Q: What does ML-HSE06 give for C15H13BrN2O [#4]?
A: The predicted band gap Eg is 3.93 eV.

Task: estimate the ML-HSE06 result for Na4Tl2As2P2PbSe10 [#14].
Answer: predicted band gap Eg 2.11 eV

Task: estimate the ML-HSE06 result for Rb2AuAsS4 [#11].
Answer: predicted band gap Eg 2.01 eV

Q: What does ML-HSE06 give for Sc(IO3)(SeO4) [#143]?
A: The predicted band gap Eg is 4.98 eV.

Task: estimate the ML-HSE06 result for FrRb3Li6Br10 [#12].
Answer: predicted band gap Eg 5.45 eV

Task: estimate the ML-HSE06 result for Pt2RhS6 [C2/m].
Answer: predicted band gap Eg 0.00 eV

Q: What does ML-DD-r2SCANH with spin-orbit coupling give for Ga4In2Te3S3 [#8]?
A: The predicted band gap Eg is 1.69 eV.

Task: estimate the ML-GW (G0W0@r2SCAN) result for LiVMoO6 [#12].
Answer: predicted band gap Eg 4.58 eV

Task: estimate the ML-HSE06 result for C24H32MgN4O14S2 [#2].
Answer: predicted band gap Eg 3.45 eV

Task: estimate the ML-HSE06 result for BaMg2Pb4S7 [P1].
Answer: predicted band gap Eg 2.27 eV

Task: estimate the ML-HSE06 result for CoAl31Bi16Sb16 [C2].
Answer: predicted band gap Eg 0.67 eV

Q: What does ML-HSE06 give for Bi3O4Cl [#33]?
A: The predicted band gap Eg is 3.75 eV.

Q: What does ML-HSE06 give for Sr10(AsO4)6Te [#147]?
A: The predicted band gap Eg is 3.56 eV.

Task: estimate the ML-HSE06 result for BaBe3O4 [#182].
Answer: predicted band gap Eg 5.58 eV

Task: estimate the ML-HSE06 result for Pr2NI3 [#72] (remark: 4f levels left out).
Answer: predicted band gap Eg 3.35 eV

Task: estimate the ML-HSE06 result for C18H14ClNO4 [#2].
Answer: predicted band gap Eg 3.35 eV

Task: estimate the ML-HSE06 result for NaPdBr4 [#14].
Answer: predicted band gap Eg 1.37 eV

Q: What does ML-HSE06 give for Te2RhSe4Br3 [#194]?
A: The predicted band gap Eg is 1.46 eV.

Q: What does ML-HSE06 give for O18H6In2N14 [#14]?
A: The predicted band gap Eg is 3.65 eV.

Q: What does ML-HSE06 give for YFeSc2O6 [#33]?
A: The predicted band gap Eg is 4.02 eV.

Q: What does ML-HSE06 give for La9Sb4As2P3 [#129]?
A: The predicted band gap Eg is 0.00 eV.

Q: What does ML-HSE06 give for FeSiSbO6 [P42nm]?
A: The predicted band gap Eg is 3.54 eV.

Q: What does ML-HSE06 give for BaCaMgSbAs [Cmc21]?
A: The predicted band gap Eg is 1.25 eV.

Q: What does ML-HSE06 give for Gd3ZnAlS7 [#173]?
A: The predicted band gap Eg is 3.23 eV.